# Neural-network predictions for materials that may not exist (not first-principles results)

ML-DFT-r2SCAN run on Ti₂AlN/AlGaAs₂(110) finished: interfacial energy γ = 0.0 J m⁻²
ML-PBE0 run on rhombohedral AlY₁₅Mg₈O₃₂ (R3̄m) finished: static dielectric constant ε0 = 12